Estimates for ideal, clean interfaces

a V3S(100)/ZnTe(110) stack was studied in estimated r²SCAN+rVV10 (remark: this method failed a lab check: work of separation), where its separation work equals 1.5 J m⁻².

Cd(0001) on OsB2(210) (ruthenium diboride structure) was studied in estimated r²SCAN+rVV10 (remark: this method has passed no lab check, and failed one on pairs that react), where its ideal work of separation (W_sep) equals 1.9 J m⁻².

Within estimated r²SCAN+rVV10, a tetragonal YSi2(103)/SmSF(001) stack (remark: this method failed a lab check: work of separation) is found to have a separation work of 0.8 J m⁻².

Within estimated r²SCAN+rVV10, a CuTe(001)/CuGaS2(110) stack (remark: this method failed a lab check: work of separation) is found to have a separation work of 0.2 J m⁻².

Within estimated r²SCAN+rVV10, Pm-3m ZrRu(110) on I4/mmm VNi3(101) is found to have a separation work of 4.5 J m⁻².

Within estimated r²SCAN+rVV10, a Se(10-10)/Sb2Te3(0001) stack is found to have a separation work of 0.2 J m⁻².

a ZrSi2(001)/Na(110) stack was studied in estimated r²SCAN+rVV10, where its separation work equals 1 J m⁻².

Within estimated r²SCAN+rVV10, a Ti3AlC2(0001)/SrCN2(01-12) stack (remark: this method failed a lab check: work of separation) is found to have a separation work of 1.4 J m⁻².

an In(001)/NbB(111) stack was studied in estimated r²SCAN+rVV10, where its separation work equals 2.4 J m⁻².

Within estimated r²SCAN+rVV10, a RhTe(10-11)/TiSe(10-10) stack is found to have a separation work of 1.4 J m⁻².

a Nb3S4(10-10)/Mo3Si(110) stack was studied in estimated r²SCAN+rVV10, where its separation work equals 2.6 J m⁻².

a SrSi6N8(100)/SrIn2O4(001) stack was studied in estimated r²SCAN+rVV10, where its separation work equals 2 J m⁻².

Zn(0001) on top of MgB-terminated MgB2(10−14) (aluminium diboride structure) was studied in estimated r²SCAN+rVV10 (remark: this method has passed no lab check, and failed one on pairs that react), where its ideal work of separation (W_sep) equals 1.7 J m⁻².

Pnma Ir2Si(001) on Pn-3m SiC2N4(110) was studied in estimated r²SCAN+rVV10 (remark: this method failed a lab check: work of separation), where its separation work equals 0.7 J m⁻².

Within estimated r²SCAN+rVV10, a Pd4Se(100)/HoTl(110) stack is found to have a separation work of 3.6 J m⁻².

Within estimated r²SCAN+rVV10, a Ta2AlC(0001)/TiAlN2(001) [rock salt (100)] stack is found to have a separation work of 3.3 J m⁻².

a NiGe(101)/YOF(01-12) stack was studied in estimated r²SCAN+rVV10 (remark: this method failed a lab check: work of separation), where its separation work equals 0.8 J m⁻².

Within estimated r²SCAN+rVV10, a CdZnTe2(112) [zincblende (110)]/KAuO2(010) stack is found to have a separation work of 0.3 J m⁻².

Within estimated r²SCAN+rVV10, a Pd13Te3(111)/VRh3(111) stack is found to have a separation work of 3.4 J m⁻².

Within estimated r²SCAN+rVV10, a Li(100)/CoAl(100) stack is found to have a separation work of 2.9 J m⁻².

Within estimated r²SCAN+rVV10, Pnma BaH2(001) on Pnma SrY2O4(100) is found to have a separation work of 0.8 J m⁻².

Within estimated r²SCAN+rVV10, I4/mmm Y2BiO2(001) on P63/mmc NiSb(10-11) is found to have a separation work of 2.7 J m⁻².

a CrO2(101)/HfRu(110) stack was studied in estimated r²SCAN+rVV10, where its separation work equals 3.9 J m⁻².

a ZrRh3(100)/KNbO3(010) stack was studied in estimated r²SCAN+rVV10 (remark: this method failed a lab check: work of separation), where its separation work equals 1.6 J m⁻².

a Ca2Nb2O7(110)/Y2Ti2O7(110) stack was studied in estimated r²SCAN+rVV10, where its separation work equals 2.7 J m⁻².

a TiSe2(0001)/Ti3AlC2(0001) stack was studied in estimated r²SCAN+rVV10, where its separation work equals 2.9 J m⁻².

Within estimated r²SCAN+rVV10, a TmMg(100)/Sn(100) stack is found to have a separation work of 2.5 J m⁻².

Within estimated r²SCAN+rVV10, a TmIn3(111)/NbP(001) stack is found to have a separation work of 3.2 J m⁻².

a Nb3Pt(100)/Ti5Si3(10-10) stack was studied in estimated r²SCAN+rVV10, where its separation work equals 4.5 J m⁻².

a Nb(110)/OsAl2(101) stack was studied in estimated r²SCAN+rVV10 (remark: this method failed a lab check: work of separation), where its separation work equals 4 J m⁻².

Within estimated r²SCAN+rVV10, a Li(110)/TaGe2(10-10) stack is found to have a separation work of 2.2 J m⁻².

Within estimated r²SCAN+rVV10, a Zr3O(0001)/HfS2(0001) stack (remark: this method failed a lab check: work of separation) is found to have a separation work of 2.1 J m⁻².